Estimates, from a fitted model

Columns: ML-estimated band gap [electron volts]; ML-estimated formation energy [eV/atom]; ML-estimated rigidity modulus [GPa]; ML-estimated average volume per atom [Å³]
Sr3InSe4Cl: 2.81, -1.92, 21.6, 27.9
Nd3S(ClO2)3: 5.41, -2.99, 33.6, 16.45
InSb2O4Cl: 2.79, -1.57, 30.2, 16.35
EuSm2Se4: 1.49, -2.19, 30.1, 26.7
CdAs2S4: 2.15, -0.32, 13.6, 23.0
AlLuSe3: 2.56, -1.54, 20.2, 25.9
Sc4Te3O4: 0.82, -2.71, 34.3, 17.85
Ba0.95Y0.05LaCuTe3: 1.42, -1.47, 19.0, 32.3
Ba4Zr3O10: 4.63, -3.60, 77, 15.71
GdCu0.8Cd3.2B3O10: 3.08, -2.25, 41.9, 11.60
Cu2RuS4: 0.57, -0.37, 26.1, 17.77
monoclinic In8S2.63Te12.37 (space group C2/c): 1.09, -0.37, 13.4, 31.9
Cs2PtBr4.5Cl1.5: 1.87, -1.29, 6.5, 32.8
tetragonal Co0.46Ru0.54O2 (space group P4_2/mnm): 0.10, -1.14, 87, 10.03
CaBe1.94Zn0.06P2: 1.64, -0.84, 57, 16.11
AsOsSe: 0.99, -0.36, 111, 17.49